None of the values below was calculated or measured; each is a machine-learned estimate of what the named method would yield. Some random noise has been added.

The ML-estimated HSE06 prediction for the complex binding energy (sum of the two neutral formation energies minus that of the neutral pair) of C substituting for In and a single Si atom replacing O on neighbouring sites in bixbyite In2O3 is about 3.6 eV.
ML-estimated HSE06 puts the pair binding strength (energy by which the neutral pair lies below its separate neutral constituents) for the O_S substitutional defect and one Au atom in an interstitial position side by side in bulk 2H-MoS2 at 0.4 eV.
What does ML-estimated HSE06 give for the pairing energy (isolated neutral defects minus neutral pair, positive if bound) of monolayer MoSe2 with the Ca-on-Mo substitution sitting right next to an added Ru atom on top of the layer? about 1.81 eV.
In ML-estimated HSE06, the neutral complex binding energy associated with substitutional Ag on the B site immediately neighbouring Bi substituting for B in BN (F-43m) is 3.7 eV.
We consider a defect pair in α-quartz SiO2 with one N atom in an interstitial position next to the S_O substitutional defect (remark: all defects neutral), for which the ML-estimated HSE06 binding energy is 0.78 eV.
Checked the ML-estimated HSE06 neutral-pair binding energy for one Mo atom adsorbed on the sheet as a nearest neighbour of one F atom adsorbed on the sheet in monolayer MoSe2 and got about 2.52 eV.
The ML-estimated HSE06 neutral-pair binding energy for the nearest-neighbour configuration of vanadium at an interstitial site and vanadium occupying one Ti site in rutile TiO2 is 0.7 eV.
The ML-estimated HSE06 result for the complex binding energy (sum of the two neutral formation energies minus that of the neutral pair) of C (Fd-3m) with substitutional Cd sitting right next to the Sc_i defect is 5.3 eV.
